Predictions of a model fitted to DFT for materials that may not exist (not calculations)

[ML-r2SCAN+rVV10] CsCuTiSeS₂ (space group C222₁): bulk modulus K = 24.1 GPa
[an ML model of the study of a defect (r2SCAN+rVV10, against HSE06's band edges)] Li₇Cu₂P₃ (space group P6₃cm), Clᵢ (remark: further charges may be stable): defect formation energy (DFE) with EF at the center of the band gap, under defect-favoring growth conditions = 2.85 eV
[ML-r2SCANh] Ca₃Mg₂As₂S₂ (space group R3m): E_f = -1.70 eV atom⁻¹
[ML-r2SCAN meta-GGA] amorphous Si65Al24Sc11 oxynitride with 35% N (remark: a learned potential made the glass): estimated Eg including tail states = 3.12 eV
[ML-r2SCAN meta-GGA] Si₂IClO₃ (space group C2/m), V_O[0], O-rich: energy of formation = 5.12 eV
[ML-r2SCAN+rVV10] Cs₃SmP₂S₈ (space group P2₁/c): E_f = -1.32 eV atom⁻¹
[ML-r2SCAN meta-GGA] RaBi2F8 (space group Fmmm), (133) surface, from the bulk band edges: VBM depth below vacuum = 7.37 eV
[ML-r2SCAN+rVV10] amorphous MgO-doped ZrO₂ (19 mol% MgO) (remark: a learned potential made the glass): density ρ = 5.18 g/cc